| Formula | Symmetry | System | Functional | Remark | Result |
|---|---|---|---|---|---|
| CaYMg$_{2}$AsO$_{9}$ | C2/c | - | ML-DFT (r2SCAN) | - | G-modulus 62 GPa |
| monolayer PdS2 on Pt(111) | - | - | ML-r2SCAN+rVV10 with HSE06 band edges | this method failed a lab check | n-type SBH 0.8 eV |
| GaS | P-6m2 | at 300 K | ML-r2SCAN+rVV10 | - | k$_{L}$ (no isotope scattering) 30 W/mK |
| Ti$_{4}$TeC$_{2}$As | R$\bar{3}$ | - | ML-DFT (r2SCAN) | - | enthalpy of formation -0.9 eV atom⁻¹ |
| AuHf$_{2}$ | Pa$\bar{3}$ | - | ML-DFT (r2SCAN) | - | mean linear CTE at room temperature 8 ppm/K |
| NaBCl4 | P42/nmc | - | ML-DFT (r2SCAN) | - | B$_{0}$ 14 GPa |
| non-crystalline Te$_{0.41}$Pb$_{0.34}$Ba$_{0.25}$O$_{1.41}$ | - | - | ML-DFT (r2SCAN) | a learned potential made the glass | static dielectric constant ε$_{0}$ 15 |
| non-crystalline silicon aluminum oxynitride (Si$_{0.7}$Al$_{0.3}$O$_{0.812}$N$_{0.692}$) | - | - | ML-r2SCAN with HSE06's shift | a learned potential made the glass; this method failed a lab check | estimated optical band gap E$_{g}$ from the Tauc plot 5.2 eV |
| YPO4·2H2O | P21/c | (11-3) surface, from the bulk band edges | ML-DFT (r2SCAN) | - | ionization potential (IP) 7.5 eV |
| (11$\bar{2}$0)-oriented LaNiPt$_{3}$B surface | P6/mmm | - | ML-DFT (r2SCAN) | - | oxygen adsorption energy calculated with the r²SCAN functional -1.3 eV |
| 3C-Ag | - | dilute Ge solute | ML-DFT (r2SCAN) | - | solution enthalpy referenced to the pure solute element 0.5 eV |
| MgP$_{2}$O$_{6}$ | Pbcn | Mg and P on each other's sites, charge: 0 | ML-DFT (r2SCAN) | - | energy required to interchange two atoms on nearby lattice sites 4.2 eV |
| crystalline Au3Ta on amorphous HfO2 | - | - | ML-DFT (r2SCAN) | a learned potential made the glass | unrelaxed W$_{ad}$ 2.3 J m⁻² |
| Zn4Cd2Te4SO | P-6 | - | ML-r2SCAN+rVV10 | - | enthalpy of formation -0.7 eV atom⁻¹ |
| LiNi(SO$_{4}$)F | Pnma | - | ML-hybrid DFT (HSE06) | - | ε$_{inf}$ 2.6 |
| AgInO$_{2}$(01$\bar{1}$2) covered by Zr(0001) | - | - | ML-r2SCAN+rVV10 with HSE06 band edges | this method failed a lab check | n-type SBH -0.3 eV |
| HfMoC$_{2}$ | Cmm2 | - | ML-DFT (r2SCAN) | - | enthalpy of formation -0.5 eV atom⁻¹ |
| UNb$_{3}$Ga$_{2}$C$_{2}$ | P3m1 | - | ML-r2SCAN+rVV10 | - | B$_{0}$ 169 GPa |
| non-crystalline Ag$_{0.47}$Te$_{0.27}$Se$_{0.26}$ | - | - | ML-DFT (r2SCAN) | a learned potential made the glass | static dielectric constant ε$_{0}$ 24 |
| Ni(111) on LaScO3(001) (orthorhombic perovskite structure) | - | - | ML-r2SCAN+rVV10 | this method failed a lab check | work of separation W$_{sep}$ 1.6 J m⁻² |
| RbH5P2O8 | C2/c | - | ML-DFT (r2SCAN) | - | electron effective mass 0.5 mₑ |
| amorphous Si87Y13 oxide | - | - | ML-hybrid DFT (HSE06) | a learned potential made the glass | estimated electronic gap counting tail states 6.1 eV |
| Rh(111)/1L-HfS$_{2}$ | - | - | ML-r2SCAN+rVV10 with HSE06 band edges | this method failed a lab check | n-type SBH 0.6 eV |
| (201)-oriented Co$_{2}$SiB$_{2}$ surface | Cmmm | - | ML-DFT (r2SCAN) | - | WF 5.0 eV |